Estimates, from a fitted model

Columns: ML-estimated hardness H [GPa]; ML-estimated thermal conductivity [W/(m K)]; ML-estimated atomic volume Ω [Å³]; ML-estimated elastic modulus [GPa]
TeNiSb: 5.00 24.5 20.9 120
Hf2Re4Pd2B: 11.5 13.1 14.84 296
BRh: 14.1 40.0 9.87 290
Ba2Te2SnS2: 1.62 0.76 33.3 37.2
NdMg3As3: 4.06 3.30 23.8 91